# Predictions of a model fitted to DFT for known or invented materials

Calculations on MnNbB4 (Immm) with ML-DFT (r2SCAN) yield a volume of 8.5 Å³ per atom. With ML-r²SCAN+rVV10, we obtain for C12H14O4Sr (Cc) a volume of 9.2 Å³ per atom. With ML-DFT (r2SCAN), we obtain for WAl2Ba2Ga (Pmc2_1) a volume of 28 Å³ per atom. With ML-DFT (r2SCAN), we obtain for BaSr9Sn7Pd14Au9 (Pmmm) a volume of 23 Å³ per atom. With ML-DFT (r2SCAN), we obtain for Zr3MoRuGa (P3m1) a volume of 18 Å³ per atom. Calculations on Ir2Si3 (Pnma) with ML-DFT (r2SCAN) yield a volume of 15 Å³ per atom. With ML-r²SCAN+U, we obtain for Ba3CoO4 (R-3m) a volume of 19 Å³ per atom. Calculations on BeGe2P2 (I-4m2) with ML-r²SCAN+rVV10 yield a volume of 19 Å³ per atom. With ML-rev-vdW-DF2, we obtain for HfZr7W16O64 (C2/m) a volume of 17 Å³ per atom. With ML-r²SCAN+rVV10, we obtain for La2BaTe4 (Fd-3m) a volume of 45 Å³ per atom. With ML-DFT (r2SCAN), we obtain for Lu6Hf8Cr6C15 (C2/m) a volume of 14 Å³ per atom. Calculations on Ir7S16 (R-3) with ML-DFT (r2SCAN) yield a volume of 16 Å³ per atom.